Machine-learning estimates, not calculations

film of hexagonal Ta₄AlC₃ (0001) on tetragonal BaWO₄ (001); surrogate r2SCAN+rVV10 (remark: this method failed a lab check: work of separation); interface separation energy: 1.27 J/m²
film of hexagonal WB₂ (0001) on orthorhombic ZrGeTe₄ (010); surrogate r2SCAN+rVV10 (remark: this method failed a lab check: work of separation); interface separation energy: 2.14 J/m²